Machine-learning estimates, not calculations

wurtzite GaN, Ta at a site normally held by Ga and a single P atom replacing N side by side
functional: estimated HSE06
remark: shallow levels aren't counted
+1/0 ionization level above the VBM: 2.83 eV

α-Al2O3, one C atom in an interstitial position paired with a single F atom replacing O at nearest-neighbour distance
functional: estimated HSE06
remark: shallow levels aren't counted
+5/+3 thermodynamic level (from VBM): 1.62 eV

α-quartz GeO2 (P3121), Ca on Ge's site next to Ga on Ge's site
functional: estimated HSE06
remark: shallow levels aren't counted
energy of the -1/-2 transition above the valence band top: 3.14 eV

zinc-blende GaAs (F-43m), Fe at a site normally held by Ga next to the Si_As substitutional defect
functional: surrogate HSE06
remark: shallow levels aren't counted
-1/-2 thermodynamic level (from VBM): 1.07 eV

ferroelectric orthorhombic HfO2, Zr_Hf substitutional defect adjacent to one Li atom in place of a host Hf atom
functional: ML-estimated HSE06
remark: shallow levels aren't counted
thermodynamic -1/-3 level above the valence band: 1.66 eV

wurtzite BeO, complex of a Sc atom occupying a Be site and an extra, interstitial Co atom
functional: estimated HSE06
remark: shallow levels aren't counted
0/-2 ionization level above the VBM: 8.18 eV

zinc-blende ZnSe (F-43m), 1NN complex of the S-on-Se substitution with the Ti-on-Zn substitution
functional: ML-HSE06
remark: shallow levels aren't counted
ε(+1/0) referenced to the valence band edge: 1.52 eV

w-AlN, In occupying one Al site in the first coordination shell of one Zn atom in place of a host Al atom
functional: surrogate HSE06
remark: shallow levels aren't counted
thermodynamic charge transition level (0/-1) from the valence band: 0.95 eV

3C-SiC, complex of Ag at a Si site and the Si vacancy
functional: ML-estimated HSE06
remark: shallow levels aren't counted
0/-1 level, VBM-referenced: 0.95 eV

2H-WS2, S monovacancy with Al at a site normally held by W as its nearest neighbour
functional: ML-HSE06
remark: shallow levels aren't counted
(-1/-2) level measured from the valence band maximum: 0.5 eV

bixbyite In2O3, Ge on the In site next to an extra, interstitial C atom
functional: ML-estimated HSE06
remark: shallow levels aren't counted
+3/+1 charge-state transition energy above the VBM: 2.05 eV

diamond-cubic Ge (Fd-3m), one Zn atom in place of a host Ge atom as a nearest neighbour of the O interstitial
functional: surrogate HSE06
remark: shallow levels aren't counted
ε(-1/-2) referenced to the valence band edge: 0.1 eV

zinc-blende InP (F-43m), Sn_In-Co_i complex
functional: ML-HSE06
remark: shallow levels aren't counted
location of ε(+2/+1) above the valence band edge: 1.29 eV

anatase TiO2, substitutional Be on the Ti site as a nearest neighbour of a single Ba atom replacing Ti
functional: ML-HSE06
remark: shallow levels aren't counted
transition level above valence band (-1/-2): 1.33 eV

cassiterite (SnO2), N on O's site next to N on O's site
functional: ML-predicted HSE06
remark: shallow levels aren't counted
+2/0 thermodynamic level (from VBM): 1.85 eV

hafnon (HfSiO4), substitutional Ge on the Hf site paired with the C_i defect at nearest-neighbour distance
functional: ML-HSE06
remark: shallow levels aren't counted
position of the -1/-2 level above the VBM: 4.68 eV

β-Ga2O3, N on O's site next to Sn on Ga's site
functional: ML-HSE06
remark: shallow levels aren't counted
location of ε(+2/+1) above the valence band edge: 1.1 eV

h-BN, substitutional B on the N sublattice next to F in place of one N atom
functional: ML-estimated HSE06
remark: shallow levels aren't counted
energy of the +2/+1 transition above the valence band top: 1.13 eV

HfZrO4 (Pc), Ga on Zr's site next to La on Zr's site, an ordered alloy
functional: estimated HSE06
remark: shallow levels aren't counted
-2/-4 level relative to the VBM: 5.51 eV

monoclinic ZrO2, Ga at a site normally held by Zr with substitutional B on the Zr site as its nearest neighbour
functional: surrogate HSE06
remark: shallow levels aren't counted
-2/-4 thermodynamic level (from VBM): 5.2 eV

quartz (SiO2) (P3221), Ge_Si-Cr_i complex
functional: estimated HSE06
remark: shallow levels aren't counted
transition level above valence band (+2/+1): 2.21 eV

silicon, complex of a single Ag atom replacing Si and one Mn atom in an interstitial position at nearest-neighbour separation
functional: ML-predicted HSE06
remark: shallow levels aren't counted
+1/0 charge-state transition energy above the VBM: 0.33 eV

CuAu-I ordered InGaAs2 (P-4m2), Te on As's site next to interstitial N, an ordered alloy
functional: ML-HSE06
remark: shallow levels aren't counted
+1/0 level relative to the VBM: 0.03 eV

A-La2O3, nearest-neighbour pair of Mo occupying one La site and the Se_O substitutional defect
functional: estimated HSE06
remark: shallow levels aren't counted
transition level above valence band (-2/-3): 4.96 eV